{"formula": "Ta₂V₃Sb₅O₂₅", "sg": "P2₁/c", "xc": "ML-r2SCAN", "mh [m_0]": 6.4}
{"formula": "Sr₂WO₄S", "sg": "P1̄", "xc": "ML-r2SCAN", "mh [m_0]": 1.93}
{"formula": "CaY₂V₂Si₃O₁₂", "sg": "I4₁/acd", "xc": "ML-r2SCAN", "mh [m_0]": 14.7}
{"formula": "FrNa₂Bi", "sg": "I2₁2₁2₁", "xc": "ML-r2SCAN+rVV10", "mh [m_0]": 1.21}